{"compound": "Ag₂GeHgS₂Te₂", "space_group": "Fmm2, No. 42", "method": "ML-hybrid DFT (HSE06)", "estimated lowest direct bandgap [eV]": 0.5}
{"compound": "AlVHSe6", "space_group": "Pm", "method": "ML-hybrid DFT (HSE06)", "estimated lowest direct bandgap [eV]": 1.2}